Estimated by a model fitted to DFT

With ML-predicted r2SCAN+rVV10, we obtain for a Li (110) [Im-3m]/TaB2 (10-12) [P6/mmm] stack a work of interfacial separation of 2.61 J/m². Calculations on a Hf (10-10) [P63/mmc]/NiSi (111) [Pnma] stack with ML-predicted r2SCAN+rVV10 yield a work of interfacial separation of 4.27 J/m². Calculations on a Pd (111) [Fm-3m]/Nb3Si2 (100) [P4/mbm] stack with ML-predicted r2SCAN+rVV10 yield a work of interfacial separation of 4.49 J/m². With ML-predicted r2SCAN+rVV10, we obtain for a CoSn (0001) [P6/mmm]/InSb (110) [F-43m] stack (remark: this method failed a lab check: work of separation) a work of interfacial separation of 2.09 J/m². With ML-predicted r2SCAN+rVV10, we obtain for CoAl (110) on a N-ended Ti3AlN (001) substrate (remark: this method has passed no lab check, and failed one on pairs that react) a work of separation (WoS) of 3.16 J/m². Calculations on a NdPt2 (110) [Fd-3m]/Cs2PtC2 (10-10) [P-3m1] stack with ML-predicted r2SCAN+rVV10 (remark: this method failed a lab check: work of separation) yield a work of interfacial separation of 0.83 J/m². With ML-predicted r2SCAN+rVV10, we obtain for Im-3m W(100) on Fm-3m Co(111) a work of interfacial separation of 5.12 J/m². With ML-predicted r2SCAN+rVV10, we obtain for a BaNb7O9 (001) [P4/mmm]/NbAs (103) [I41md] stack a work of interfacial separation of 1.09 J/m². Calculations on a TaIr3 (100) [Pm-3m]/MoS2 (0001) [P63/mmc] stack with ML-predicted r2SCAN+rVV10 (remark: this method failed a lab check: work of separation) yield a work of interfacial separation of 1.85 J/m². Calculations on a Ni2B (101) [I4/mcm]/W5Si3 (100) [I4/mcm] stack with ML-predicted r2SCAN+rVV10 yield a work of interfacial separation of 3.51 J/m². With ML-predicted r2SCAN+rVV10, we obtain for Cmcm Pd3S(110) on I4/m Ti5Te4(100) a work of interfacial separation of 1.85 J/m². With ML-predicted r2SCAN+rVV10, we obtain for an Er (0001) [P63/mmc]/ZrTe2 (0001) [P-3m1] stack a work of interfacial separation of 1.9 J/m². With ML-predicted r2SCAN+rVV10, we obtain for a HgPo (100) [Fm-3m]/ZnGa2Te4 (100) [I-4] stack (remark: this method failed a lab check: work of separation) a work of interfacial separation of 0.32 J/m². With ML-predicted r2SCAN+rVV10, we obtain for a HfSe3 (001) [P21/m]/Na2S (110) [Fm-3m] stack a work of interfacial separation of 0.34 J/m². With ML-predicted r2SCAN+rVV10, we obtain for Pm-3m SmRh(110) on Pnma Ca3SiO(100) (remark: this method failed a lab check: work of separation) a work of interfacial separation of 1.31 J/m². Calculations on TiAl (101) on a B-ended Mo2B (001) substrate with ML-predicted r2SCAN+rVV10 (remark: this method has passed no lab check, and failed one on pairs that react) yield a work of separation (WoS) of 4.34 J/m². With ML-predicted r2SCAN+rVV10, we obtain for Fm-3m ZrN(100) on F-43m YPtSb(110) (remark: this method failed a lab check: work of separation) a work of interfacial separation of 1.77 J/m². Calculations on I4/mcm Ta2Si(112) on Fm-3m InTe(111) with ML-predicted r2SCAN+rVV10 yield a work of interfacial separation of 2.26 J/m². Calculations on Ca (001) on a WSi2 (101) substrate with ML-predicted r2SCAN+rVV10 (remark: this method has passed no lab check, and failed one on pairs that react) yield a work of separation (WoS) of 2.32 J/m². Calculations on P-4m2 Si3Ge(112) [diamond structure (110)] on P63/mmc LiO(11-20) with ML-predicted r2SCAN+rVV10 yield a work of interfacial separation of 3.42 J/m². Calculations on a NdAlO3 (01-12) [R-3c]/MgSe (100) [Fm-3m] stack with ML-predicted r2SCAN+rVV10 yield a work of interfacial separation of 1.06 J/m². With ML-predicted r2SCAN+rVV10, we obtain for Pm-3m MgAg(100) on Fm-3m NbN(100) a work of interfacial separation of 1.29 J/m². With ML-predicted r2SCAN+rVV10, we obtain for a Ba2PCl (0001) [R-3m]/La2O3 (01-11) [P-3m1] stack a work of interfacial separation of 0.32 J/m². With ML-predicted r2SCAN+rVV10, we obtain for a B6O (10-11) [R-3m]/MgF2 (101) [P42/mnm] stack a work of interfacial separation of 1.82 J/m². Calculations on a ZrNi3 (10-10) [P63/mmc]/TiH2 (101) [I4/mmm] stack with ML-predicted r2SCAN+rVV10 yield a work of interfacial separation of 3.23 J/m². With ML-predicted r2SCAN+rVV10, we obtain for a CrB (010) [Cmcm]/PtCoO2 (0001) [R-3m] stack a work of interfacial separation of 5.83 J/m². With ML-predicted r2SCAN+rVV10, we obtain for Pnma PdSi(101) on P63mc PbI2(0001) (remark: this method failed a lab check: work of separation) a work of interfacial separation of 0.41 J/m². Calculations on P4/mbm YB4(100) on P-3m1 Ta2C(0001) with ML-predicted r2SCAN+rVV10 yield a work of interfacial separation of 3.12 J/m². Calculations on P63/mmc Cd(10-10) on Fm-3m Rh(111) with ML-predicted r2SCAN+rVV10 yield a work of interfacial separation of 2.93 J/m². With ML-predicted r2SCAN+rVV10, we obtain for Fm-3m Na2O(110) on F-43m ZnSe(110) a work of interfacial separation of 1.34 J/m². With ML-predicted r2SCAN+rVV10, we obtain for a V5Si3 (100) [I4/mcm]/Nb4N5 (001) [I4/m] stack a work of interfacial separation of 3.49 J/m². Calculations on I-42d CuPN2(100) on R-3m Bi2Te2Se(0001) with ML-predicted r2SCAN+rVV10 yield a work of interfacial separation of 0.58 J/m².